Formula; Symmetry; System; Method; Remark; Result
SiO₂/HfO₂ (amorphous, oxide dipole layer with V/Li = 75/25); -; -; ML-r2SCAN; "a learned potential made the glass; this method failed a lab check; the HfO2 is largely crystalline"; threshold shift -0.522 V
MgSO4·4H2O; P1; (103) surface; ML-r2SCAN+rVV10; -; surface energy 0.48 J/m²
La₂Hf₂Ti₆Sn₅GeC₄; Cmmm; -; ML-HSE06; -; predicted band gap 0.00 eV
Nb₆CoSiAu; C2/m; -; ML-r2SCAN; -; shear modulus 86 GPa
CrB-type titanium monoboride; -; -; ML-r2SCAN, quasi-harmonic to first order; -; mean linear thermal expansion at 300 K by r2SCAN 5.9 10⁻⁶/K
MnPdTe; F-43m; -; ML-r2SCAN; -; formation energy -0.45 eV per atom
Cd6SnWS8; F-43m; (110) surface, from the bulk band edges; ML-HSE06; -; ionization potential 4.96 eV
Ti4ZnInSi2; P-6m2; -; ML-r2SCAN; -; formation energy -0.50 eV per atom
TiRh₃ in contact with InAlP₂(110); -; -; ML-r2SCAN; -; interface energy -0.07 J/m²
β-Ga₂O₃/β-(AlₓIn₁₋ₓ)₂O₃ (x = 0.75) interface, pseudomorphic on β-Al₁.₂₅Ga₀.₇₅O₃(010); -; -; an ML model of a dielectric-dependent hybrid + spin-orbit coupling; this method failed a lab check; hole barrier from the first layer into the second 0.20 eV
ScGa₂ in contact with β-Ga₂O₃(001); -; -; ML-r2SCAN; -; interface energy -0.63 J/m²
Hf(0001)/SnO₂(110) interface; -; -; ML-r2SCAN+rVV10 with HSE06 band edges; -; electron barrier -0.48 eV
Ag₂HgZrSeS₃; Cm; -; ML-r2SCAN+rVV10; without LO-TO splitting; highest zone-center phonon frequency 356 cm⁻¹
amorphous Si₁₂.₈Y₁₁.₇Ta₁₁O₅₂.₂N₁₂.₃; -; -; ML-r2SCAN; a learned potential made the glass; formation energy -2.83 eV/atom
calcium pyroborate (Ca₂B₂O₅); P-1; substitutional chlorine on the oxygen site (ClO); ML-HSE06; further charges may be stable; transition level above valence band (+1/0) 4.50 eV
CsS2O4; P21/c; -; ML-r2SCAN; -; mean electron effective mass 17.7 electron masses
GdMoO4F; C2/m; (110) surface, from the bulk band edges; ML-r2SCAN; -; ionization potential 9.09 eV
MgNb2Ru5B2; P4/mbm; -; ML-r2SCAN; -; predicted band gap 0.00 eV
HgTiI₃; P-6c2; -; ML-r2SCAN+U+rVV10; -; mean electron effective mass 4.4 electron masses
CsNa₂PO₄; I-42m; -; ML-HSE06; -; predicted band gap 5.98 eV
Tm₃CrO₆; Amm2; -; ML-HSE06; -; electronic permittivity 4.04
La₃Dy₅SnO₁₄; P321; -; ML-r2SCAN; -; mean lattice thermal conductivity with one isotope of each element at 300 K by the Boltzmann equation in r2SCAN 1.91 W/(m K)
Ti₄HgN₂; P6₃/mmc; -; ML-r2SCAN; -; predicted band gap 0.00 eV
Sn₈Se₇S; F-43m; S–Se antisite pair, charge: 0; ML-r2SCAN; -; energy to exchange two nearby atoms -0.12 eV
Cs₂SiTeS₂; C2/m; -; ML-r2SCAN+rVV10; without LO-TO splitting; highest zone-center phonon frequency 573 cm⁻¹
SnAs₃; R-3m; (10-14) surface plane; ML-RPBE; -; adsorption energy of H by RPBE 0.09 eV
AgCaInF₆; P-31c; -; ML-r2SCAN+U; without LO-TO splitting; highest zone-center phonon frequency 494 cm⁻¹
L21 Co₂MnGe; -; (111) surface plane; ML-RPBE; -; adsorption energy of H by RPBE -0.62 eV
cubic ScAl₃(111)/bcc Nb(110); -; -; ML-r2SCAN+rVV10; this method failed a lab check; work of separation 3.66 J/m²
perovskite NdScO₃(100)/CaFe2O4-type SrY₂O₄(001) interface; -; -; ML-r2SCAN+rVV10 with HSE06 band edges; 4f levels left out; valence offset (film less substrate) -0.11 eV
amorphous Al₂₂.₂Y₁₀.₉Si₈.₈O₃₉.₅N₁₈.₆; -; -; ML-r2SCAN+rVV10; a learned potential made the glass; formation energy -2.69 eV/atom
Ga₂MnO₅(OH); Pmn2₁; -; ML-r2SCAN, quasi-harmonic to first order; -; mean linear thermal expansion at 300 K by r2SCAN 7.9 10⁻⁶/K